ML estimates for materials that may not exist:

formula; symmetry; case; method; result
Cd2ZnS3; Cc, No. 9; -; ML-r²SCAN+rVV10; average lattice thermal conductivity κL at 300 K without isotope scattering (Boltzmann transport equation, r2SCAN) 7 W m-1 K-1
BaBeI4; I41/a; -; ML-r²SCAN+rVV10; average lattice thermal conductivity κL at 300 K without isotope scattering (Boltzmann transport equation, r2SCAN) 0.6 W m-1 K-1
SiTeSe; P21/c; -; ML-r²SCAN+D4; average lattice thermal conductivity κL at 300 K without isotope scattering (Boltzmann transport equation, r2SCAN) 1.4 W m-1 K-1
CdRh2Se4; Fd-3m, No. 227; -; ML-r2SCAN meta-GGA; average lattice thermal conductivity κL at 300 K without isotope scattering (Boltzmann transport equation, r2SCAN) 10 W m-1 K-1
CsRb2Gd3Hg3Se9; P-1, No. 2; T = 300 K; ML-r²SCAN+rVV10; lattice thermal conductivity without isotope scattering 0.5 W m-1 K-1
Bi3AsSe3; P21/m, No. 11; temperature: 300; ML-r²SCAN+rVV10; average lattice thermal conductivity κL at 300 K without isotope scattering (Boltzmann transport equation, r2SCAN) 1.2 W m-1 K-1
La2As4O13; C2/c; at 300 K; ML-r2SCAN meta-GGA; lattice thermal conductivity without isotope scattering 1.8 W m-1 K-1
Cu2BeSiTeSe3; Cm, No. 8; -; ML-r²SCAN+rVV10; average lattice thermal conductivity κL at 300 K without isotope scattering (Boltzmann transport equation, r2SCAN) 8 W m-1 K-1
RbMnBr3; P63cm, No. 185; T = 300 K; ML-r²SCAN+U+rVV10; lattice thermal conductivity without isotope scattering 0.5 W m-1 K-1
RbH2PO3Se; Cm, No. 8; T = 300 K; ML-r2SCAN meta-GGA; lattice thermal conductivity without isotope scattering 1.1 W m-1 K-1
BAs3N; P312, No. 149; temperature: 300; ML-r2SCAN meta-GGA; average lattice thermal conductivity κL at 300 K without isotope scattering (Boltzmann transport equation, r2SCAN) 31 W m-1 K-1
NaBaAsSe3; Pmn21, No. 31; -; ML-r²SCAN+rVV10; average lattice thermal conductivity κL at 300 K without isotope scattering (Boltzmann transport equation, r2SCAN) 0.6 W m-1 K-1
BaBi2O4; C2/m, No. 12; -; ML-r²SCAN+rVV10; average lattice thermal conductivity κL at 300 K without isotope scattering (Boltzmann transport equation, r2SCAN) 2.7 W m-1 K-1
CaPtH6; F-43m, No. 216; -; ML-r2SCAN meta-GGA; average lattice thermal conductivity κL at 300 K without isotope scattering (Boltzmann transport equation, r2SCAN) 5 W m-1 K-1
Y2Th2UO10; R-3m, No. 166; -; ML-r2SCAN meta-GGA; average lattice thermal conductivity κL at 300 K without isotope scattering (Boltzmann transport equation, r2SCAN) 6 W m-1 K-1
K3TlHg2Ge2Te8; P222, No. 16; temperature: 300; ML-r2SCAN meta-GGA; average lattice thermal conductivity κL at 300 K without isotope scattering (Boltzmann transport equation, r2SCAN) 0.29 W m-1 K-1
MgSiO3; C2/m; at 300 K; ML-r2SCAN meta-GGA; lattice thermal conductivity without isotope scattering 15 W m-1 K-1
Mg2Ge2As3P; C2, No. 5; -; ML-r2SCAN meta-GGA; average lattice thermal conductivity κL at 300 K without isotope scattering (Boltzmann transport equation, r2SCAN) 15 W m-1 K-1
CdAl4P4S; I-4, No. 82; temperature: 300; ML-r2SCAN meta-GGA; average lattice thermal conductivity κL at 300 K without isotope scattering (Boltzmann transport equation, r2SCAN) 14 W m-1 K-1
ordered Mg0.25Zn0.75Sb2; C222, No. 21; temperature: 300; ML-r²SCAN+rVV10; average lattice thermal conductivity κL at 300 K without isotope scattering (Boltzmann transport equation, r2SCAN) 3 W m-1 K-1
KGe3As3; Pbam, No. 55; -; ML-r2SCAN meta-GGA; average lattice thermal conductivity κL at 300 K without isotope scattering (Boltzmann transport equation, r2SCAN) 2.3 W m-1 K-1
Al5CoTe3O18; Fmm2, No. 42; temperature: 300; ML-r2SCAN meta-GGA; average lattice thermal conductivity κL at 300 K without isotope scattering (Boltzmann transport equation, r2SCAN) 27 W m-1 K-1
CaInGaS4; I-4; at 300 K; ML-r2SCAN meta-GGA; lattice thermal conductivity without isotope scattering 1.3 W m-1 K-1
Na2Be6Ge6O19; P21/c, No. 14; -; ML-r2SCAN meta-GGA; average lattice thermal conductivity κL at 300 K without isotope scattering (Boltzmann transport equation, r2SCAN) 2.5 W m-1 K-1
Sr4TeS3; C2/m; -; ML-r²SCAN+rVV10; average lattice thermal conductivity κL at 300 K without isotope scattering (Boltzmann transport equation, r2SCAN) 5 W m-1 K-1
TiCoFeAl; F-43m, No. 216; T = 300 K; ML-r2SCAN meta-GGA; lattice thermal conductivity without isotope scattering 78 W m-1 K-1
Mg2Cr3VS8; R-3m, No. 166; T = 300 K; ML-r2SCAN meta-GGA; lattice thermal conductivity without isotope scattering 11 W m-1 K-1
KIn5Se8; Cm, No. 8; T = 300 K; ML-r2SCAN meta-GGA; lattice thermal conductivity without isotope scattering 0.5 W m-1 K-1
Eu4ScBi3O12; C2/m, No. 12; T = 300 K; ML-r2SCAN meta-GGA; lattice thermal conductivity without isotope scattering 2.5 W m-1 K-1
La2ZrO5; C2/c; at 300 K; ML-r2SCAN meta-GGA; lattice thermal conductivity without isotope scattering 2.5 W m-1 K-1
DyLuV2S4O2; Amm2; at 300 K; ML-r2SCAN meta-GGA; lattice thermal conductivity without isotope scattering 5 W m-1 K-1
Mg2TaN3; Cmcm, No. 63; T = 300 K; ML-r2SCAN meta-GGA; lattice thermal conductivity without isotope scattering 27 W m-1 K-1